ML estimates for materials that may not exist

Al2O3–Mo3La interface by ML-r2SCAN (remark: a learned potential made the glass) => work per unit area to separate the interface without relaxation 2.32 J m⁻²
amorphous Hf0.6Mg0.4O1.6 on AlGaAs2 by ML-r2SCAN with hybrid band edges (remark: a learned potential made the glass; this method failed a lab check) => conduction-band offset ΔE_c (Hf0.6Mg0.4O1.6 relative to AlGaAs2) 1.41 eV